# Properties predicted by machine learning for possibly hypothetical materials (not first-principles results)

Calculations on the Hg₀.₁₂₅Zn₀.₅₆₂₅Cd₀.₃₁₂₅Se₀.₄₃₇₅Te₀.₅₆₂₅/Zn₀.₃₁₂₅Mg₀.₆₈₇₅Se₀.₀₆₂₅Te₀.₉₃₇₅ heterojunction (substrate: ZnTe(001)) with ML-HSE06 + SOC yield a predicted band gap of the second layer of 2.46 eV. With ML-HSE06 + SOC, we obtain for the Ga₀.₇₅In₀.₂₅Sb/GaAs heterojunction (substrate: GaAs(001)) a predicted band gap of the second layer of 1.26 eV. With ML-HSE06 + SOC, we obtain for the Ga₀.₃₁₂₅Al₀.₆₈₇₅P/Al₀.₆₈₇₅In₀.₃₁₂₅P heterojunction (substrate: In₀.₁₂₅Ga₀.₈₇₅As(001)) a predicted band gap of the second layer of 1.97 eV. Calculations on the Ga₀.₅₆₂₅Al₀.₄₃₇₅As/ZnSe heterojunction (substrate: GaAs(001)) with ML-HSE06 + SOC yield a predicted band gap of the second layer of 2.32 eV. Calculations on the Cd₀.₈₁₂₅Hg₀.₁₈₇₅S/Al₀.₇₅Ga₀.₂₅As₀.₈₇₅P₀.₁₂₅ heterojunction (substrate: InP(110)) with ML-HSE06 + SOC yield a predicted band gap of the second layer of 1.57 eV. Calculations on the InSb₀.₀₆₂₅As₀.₉₃₇₅/GaSb₀.₄₃₇₅As₀.₅₆₂₅ heterojunction (substrate: In₀.₃₇₅Al₀.₆₂₅As(001)) with ML-HSE06 + SOC yield a predicted band gap of the second layer of 0.78 eV. Calculations on the Mg₀.₇₅Cd₀.₂₅Te/InSb heterojunction (substrate: CdTe(001)) with ML-HSE06 + SOC yield a predicted band gap of the second layer of 0.101 eV. Calculations on In0.125Al0.0625Ga0.8125Sb/In0.0625Al0.5625Ga0.375Sb on InAs(001) with ML-HSE06 + SOC yield a predicted band gap of the second layer of 1.20 eV. With ML-HSE06 + SOC, we obtain for the Cd₀.₀₆₂₅Zn₀.₉₃₇₅Se/Hg₀.₅₆₂₅Zn₀.₃₁₂₅Cd₀.₁₂₅S heterojunction (substrate: GaAs(110)) a predicted band gap of the second layer of 1.27 eV. With ML-HSE06 + SOC, we obtain for Al0.4375Ga0.5625Sb/GaAs0.0625Sb0.9375 on InAs(001) a predicted band gap of the second layer of 0.535 eV. Calculations on the Al₀.₈₁₂₅In₀.₁₈₇₅N/Al₀.₉₃₇₅In₀.₀₆₂₅N heterojunction (substrate: GaN(0001)) with ML-HSE06 + SOC yield a predicted band gap of the second layer of 4.79 eV. Calculations on the InSb₀.₅₆₂₅P₀.₄₃₇₅/Ga₀.₄₃₇₅Al₀.₅₆₂₅Sb heterojunction (substrate: InAs₀.₅₆₂₅Sb₀.₄₃₇₅(001)) with ML-HSE06 + SOC yield a predicted band gap of the second layer of 0.96 eV. Calculations on the In₀.₈₁₂₅Al₀.₁₈₇₅As₀.₁₈₇₅P₀.₈₁₂₅/Hg₀.₂₅Zn₀.₂₅Cd₀.₀₆₂₅Mg₀.₄₃₇₅Se heterojunction (substrate: Ge(001)) with ML-HSE06 + SOC yield a predicted band gap of the second layer of 1.79 eV. With ML-HSE06 + SOC, we obtain for the InP/In₀.₁₈₇₅Al₀.₈₁₂₅As₀.₉₃₇₅Sb₀.₀₆₂₅ heterojunction (substrate: InP(001)) a predicted band gap of the second layer of 1.70 eV. Calculations on the In₀.₁₂₅Al₀.₅Ga₀.₃₇₅As/In₀.₅Ga₀.₅P₀.₆₂₅Sb₀.₃₇₅ heterojunction (substrate: Ge(110)) with ML-HSE06 + SOC yield a predicted band gap of the second layer of 0.82 eV. With ML-HSE06 + SOC, we obtain for the GaSb/In₀.₈₁₂₅Al₀.₁₂₅Ga₀.₀₆₂₅As heterojunction (substrate: GaSb(001)) a predicted band gap of the second layer of 0.412 eV. Calculations on the Al₀.₀₆₂₅Ga₀.₉₃₇₅As₀.₃₇₅P₀.₆₂₅/MgSe₀.₁₈₇₅S₀.₈₁₂₅ heterojunction (substrate: AlAs(001)) with ML-HSE06 + SOC yield a predicted band gap of the second layer of 4.13 eV. Calculations on the Ga₀.₅In₀.₅As/Al₀.₃₁₂₅In₀.₆₈₇₅P heterojunction (substrate: InP(110)) with ML-HSE06 + SOC yield a predicted band gap of the second layer of 1.71 eV. With ML-HSE06 + SOC, we obtain for In0.375Ga0.625As/Hg0.1875Zn0.5625Mg0.25Se on In0.625Al0.375As(001) a predicted band gap of the second layer of 1.72 eV. Calculations on the Ga₀.₁₂₅Al₀.₈₇₅Sb/GaSb heterojunction (substrate: GaSb(001)) with ML-HSE06 + SOC yield a predicted band gap of the second layer of 0.583 eV. With ML-HSE06 + SOC, we obtain for GaAs0.5Sb0.5/InAs on GaSb(001) a predicted band gap of the second layer of 0.259 eV. With ML-HSE06 + SOC, we obtain for the ZnS₀.₂₅Se₀.₃₇₅Te₀.₃₇₅/InP₀.₅₆₂₅As₀.₄₃₇₅ heterojunction (substrate: GaAs(110)) a predicted band gap of the second layer of 0.89 eV. With ML-HSE06 + SOC, we obtain for the ZnTe₀.₄₃₇₅S₀.₅₆₂₅/GaAs heterojunction (substrate: GaAs(001)) a predicted band gap of the second layer of 1.30 eV. With ML-HSE06 + SOC, we obtain for the GaSb₀.₀₆₂₅As₀.₉₃₇₅/GaAs heterojunction (substrate: Si₀.₆₈₇₅Ge₀.₃₁₂₅(001)) a predicted band gap of the second layer of 1.25 eV. With ML-HSE06 + SOC, we obtain for In0.375Al0.625N/ZnO on ZnO(0001) a predicted band gap of the second layer of 2.58 eV. Calculations on the Ge/Ga₀.₀₆₂₅Al₀.₉₃₇₅As heterojunction (substrate: GaAs(001)) with ML-HSE06 + SOC yield a predicted band gap of the second layer of 1.95 eV. Calculations on the Al₀.₃₁₂₅In₀.₆₈₇₅As/Mg₀.₃₁₂₅Zn₀.₆₈₇₅Te heterojunction (substrate: GaSb(110)) with ML-HSE06 + SOC yield a predicted band gap of the second layer of 2.19 eV. Calculations on the InP/In₀.₂₅Al₀.₇₅As₀.₅Sb₀.₅ heterojunction (substrate: InAs(001)) with ML-HSE06 + SOC yield a predicted band gap of the second layer of 1.41 eV. With ML-HSE06 + SOC, we obtain for the Al₀.₀₆₂₅In₀.₉₃₇₅Sb/In₀.₈₇₅Al₀.₀₆₂₅Ga₀.₀₆₂₅Sb heterojunction (substrate: InAs(001)) a predicted band gap of the second layer of 0.212 eV. With ML-HSE06 + SOC, we obtain for the Ga₀.₂₅In₀.₇₅As/In₀.₀₆₂₅Al₀.₉₃₇₅As₀.₉₃₇₅Sb₀.₀₆₂₅ heterojunction (substrate: GaAs(001)) a predicted band gap of the second layer of 1.73 eV. Calculations on the In₀.₉₃₇₅Al₀.₀₆₂₅As₀.₈₇₅Sb₀.₁₂₅/Ga₀.₁₂₅Al₀.₈₇₅Sb heterojunction (substrate: GaSb(001)) with ML-HSE06 + SOC yield a predicted band gap of the second layer of 1.39 eV. With ML-HSE06 + SOC, we obtain for Si0.71875Ge0.28125/Si0.53125Ge0.46875 on Ge0.9Sn0.1(001) a predicted band gap of the second layer of 0.426 eV.